Learned estimates of DFT results:

We ran ML-r2SCAN on K3Gd(BH4)6 in P21/c and found that its effective mass of holes is 6.4 mₑ.
We ran ML-r2SCAN+rVV10 on Cs2Y2HfSe6 in P4/nbm and found that its effective mass of holes is 0.66 mₑ.
When Ba6NpTlV4AuS19 in P-1 is calculated with ML-r2SCAN+rVV10, the effective mass of holes is 6.9 mₑ.
When BaAlSbSe4 in Pm is calculated with ML-r2SCAN+rVV10, the effective mass of holes is 1.24 mₑ.
We ran ML-r2SCAN+rVV10 on KBiSe2 in R-3m and found that its effective mass of holes is 1.34 mₑ.
We ran ML-r2SCAN on KMoO3(BrO3) in P21/c and found that its effective mass of holes is 11.2 mₑ.
We ran ML-r2SCAN on NaBi2TaO6 in Pa-3 and found that its effective mass of holes is 5.7 mₑ.
We ran ML-r2SCAN on YP3O9 in Cc and found that its effective mass of holes is 10.2 mₑ.
We ran ML-r2SCAN on NZP-type RbZr2(AsO4)3 and found that its effective mass of holes is 3.6 mₑ.
We ran ML-r2SCAN+rVV10 on Sr2YBiSe5 in Pnna and found that its effective mass of holes is 0.94 mₑ.
We ran ML-r2SCAN on YAmV2O8 in I-4m2 and found that its effective mass of holes is 19.0 mₑ.
When In4Hg2Se7S in I-4 is calculated with ML-r2SCAN+rVV10, the effective mass of holes is 0.90 mₑ.
We ran ML-r2SCAN on YB3O6 in P-42c and found that its effective mass of holes is 3.23 mₑ.
We ran ML-r2SCAN+rVV10 on Na3Cu3AgP9 in R32 and found that its effective mass of holes is 0.79 mₑ.
When wurtz-stannite Ag2CdSnS4 is calculated with ML-r2SCAN+rVV10, averaged at 300 K, the average hole effective mass is 0.91 mₑ.
We ran ML-r2SCAN+rVV10 on C10H7ClN4 in P-1 and found that its effective mass of holes is 6.9 mₑ.
We ran ML-r2SCAN on ScMo2O6N in Pa-3 and found that its effective mass of holes is 9.0 mₑ.
We ran ML-r2SCAN+rVV10 on (C6H8Se2)(C6Cl2F4) in P-1 and found that its effective mass of holes is 3.8 mₑ.
When BaLaCuS3 in Pnma is calculated with ML-r2SCAN+rVV10, the effective mass of holes is 1.74 mₑ.
We ran ML-r2SCAN on BaMgOS in P6_3mc and found that its effective mass of holes is 1.88 mₑ.
When Li3YThTl3S14 in P-1 is calculated with ML-r2SCAN+rVV10, the effective mass of holes is 1.42 mₑ.
When Mn4BaO8 in F222 is calculated with ML-r2SCAN, the effective mass of holes is 4.0 mₑ.
We ran ML-r2SCAN+rVV10 on NbOF3 in P4_2/mnm and found that its effective mass of holes is 2.12 mₑ.
When Sc9Bi3B4Se24 in P-1 is calculated with ML-r2SCAN+rVV10, the effective mass of holes is 1.59 mₑ.
We ran ML-r2SCAN+rVV10 on Bi6Zn2Te4Se2S5 in C2/c and found that its effective mass of holes is 0.52 mₑ.
We ran ML-r2SCAN+rVV10 on Cr4Si3Ge3O24 in P4/mbm and found that its effective mass of holes is 3.4 mₑ.
When Se16H14F2O3 in P-1 is calculated with ML-r2SCAN+rVV10, the effective mass of holes is 4.5 mₑ.
When C2H4O6As2Sn2 in P2_1/c is calculated with ML-r2SCAN+rVV10, the effective mass of holes is 1.98 mₑ.
We ran ML-r2SCAN on RaSrCa4IrO8 in R-3c and found that its effective mass of holes is 3.5 mₑ.
When CrTi(BO3)2 in R-3 is calculated with ML-r2SCAN+U+rVV10, the effective mass of holes is 5.2 mₑ.
We ran ML-r2SCAN on K3As2PH6O12 in P3 and found that its effective mass of holes is 30.7 mₑ.
We ran ML-r2SCAN+rVV10 on TcClF3 in P21/c and found that its effective mass of holes is 18.9 mₑ.